1. tetragonal Na₂HgO₂(110)/cubic Rb₂Se(110) interface: ML-r2SCAN+rVV10 with HSE06 band edges valence offset (film less substrate) -1.26 eV
2. F-43m ZnS(100) on P63/mmc MoTe2(0001): ML-r2SCAN+rVV10 with HSE06 band edges valence offset (film less substrate) -0.34 eV
3. cubic SrCl₂(111)/TiO₂(100) [P4₂/mnm] interface: ML-r2SCAN+rVV10 with HSE06 band edges valence offset (film less substrate) 0.13 eV
4. F-43m BN(110) on F-43m GaAs(111)A, fit 3: ML-r2SCAN+rVV10 with HSE06 band edges valence offset (film less substrate) -3.00 eV
5. I-42d AgAlS2(101) on Pnma YScO3(001): ML-r2SCAN+rVV10 with HSE06 band edges valence offset (film less substrate) 1.55 eV
6. cubic IrP₃(110)/orthorhombic KO(111) interface: ML-r2SCAN+rVV10 with HSE06 band edges valence offset (film less substrate) 1.83 eV
7. P-4m2 HgCdTe2(001) [zincblende (100)] on I41/amd HfSiO4(101): ML-r2SCAN+rVV10 with HSE06 band edges valence offset (film less substrate) 2.46 eV
8. antiperovskite Sr₃BiN(110)/cubic In₂O₃(110) interface: ML-r2SCAN+rVV10 with HSE06 band edges valence offset (film less substrate) 3.04 eV
9. P-3m1 HfS2(0001) on C2/m MgMoO4(110): ML-r2SCAN+rVV10 with HSE06 band edges valence offset (film less substrate) 1.00 eV
10. C2/m Sc2Si2O7(110) on Fd-3m Ge(110), fit 3: ML-r2SCAN+rVV10 with HSE06 band edges valence offset (film less substrate) -4.50 eV
11. palmierite-type Ba₃P₂O₈(0001)/tetragonal AgYTe₂(001) interface: ML-r2SCAN+rVV10 with HSE06 band edges valence offset (film less substrate) -2.31 eV
12. tetragonal Zr₃GeO₈(001)/TiO₂(100) [P4₂/mnm] interface: ML-r2SCAN+rVV10 with HSE06 band edges valence offset (film less substrate) -0.79 eV
13. tetragonal MgF₂(100)/tetragonal SnS₂(110) interface, coincidence cell 4: ML-r2SCAN+rVV10 with HSE06 band edges valence offset (film less substrate) -4.47 eV
14. tetragonal InGaSb₂(001) [zincblende (100)]/hexagonal ZnO(101̄0) interface: ML-r2SCAN+rVV10 with HSE06 band edges valence offset (film less substrate) 2.64 eV
15. orthorhombic Sc₂Se₃(001)/rhombohedral GeSb₂Te₄(0001) interface: ML-r2SCAN+rVV10 with HSE06 band edges valence offset (film less substrate) -0.36 eV
16. cubic Mg₂Ge(110)/cubic ZnSe(110) interface: ML-r2SCAN+rVV10 with HSE06 band edges valence offset (film less substrate) 1.66 eV
17. tetragonal SrHCl(001)/rhombohedral KHoS₂(101̄4) interface: ML-r2SCAN+rVV10 with HSE06 band edges (remark: 4f levels left out) valence offset (film less substrate) -1.12 eV
18. cubic GaP(110)/cubic CdS(100) interface: ML-r2SCAN+rVV10 with HSE06 band edges valence offset (film less substrate) 0.80 eV
19. P212121 As2O5(100) on R-3m Ba2PCl(0001): ML-r2SCAN+rVV10 with HSE06 band edges valence offset (film less substrate) -3.58 eV
20. P63mc BeO(11-20) on I-42d CuGaS2(110): ML-r2SCAN+rVV10 with HSE06 band edges valence offset (film less substrate) -3.44 eV
21. tetragonal GeO₂(100)/CaAl₂O₄(101̄0) [P6₃22] interface: ML-r2SCAN+rVV10 with HSE06 band edges valence offset (film less substrate) -0.59 eV
22. orthorhombic InS(100)/hexagonal InGaO₃(0001) interface: ML-r2SCAN+rVV10 with HSE06 band edges valence offset (film less substrate) 1.58 eV
23. I-42d CuGaS2(103) on P63mc BeO(10-10): ML-r2SCAN+rVV10 with HSE06 band edges valence offset (film less substrate) 3.12 eV
24. tetragonal WO₃(001)/orthorhombic Ca₃SiO(110) interface: ML-r2SCAN+rVV10 with HSE06 band edges valence offset (film less substrate) -2.61 eV
25. orthorhombic BeSiN₂(010)/α-GaGeTe(0001) interface: ML-r2SCAN+rVV10 with HSE06 band edges valence offset (film less substrate) -2.70 eV
26. tetragonal Ba₂ZrO₄(001)/tetragonal BaTiO₃(210) interface: ML-r2SCAN+rVV10 with HSE06 band edges valence offset (film less substrate) -0.37 eV
27. rhombohedral Sb₂TeSe₂(0001)/TiO₂(112) [I4₁/amd] interface: ML-r2SCAN+rVV10 with HSE06 band edges valence offset (film less substrate) 3.24 eV
28. cubic GaSb(110)/cubic Ge(100) interface, coincidence cell 3: ML-r2SCAN+rVV10 with HSE06 band edges valence offset (film less substrate) -0.18 eV
29. cubic ZnS(110)/perovskite KMgH₃(110) interface: ML-r2SCAN+rVV10 with HSE06 band edges valence offset (film less substrate) 0.84 eV
30. P21/c La2SiO5(010) on P-1 Te3SeO8(001): ML-r2SCAN+rVV10 with HSE06 band edges valence offset (film less substrate) -0.06 eV
31. SiO₂(100) [P4₁2₁2]/orthorhombic Ba₃P₄(100) interface: ML-r2SCAN+rVV10 with HSE06 band edges valence offset (film less substrate) -4.38 eV
32. c-BN(110)/rhombohedral Bi₂Te₂Se(0001) interface: ML-r2SCAN+rVV10 with HSE06 band edges valence offset (film less substrate) -2.58 eV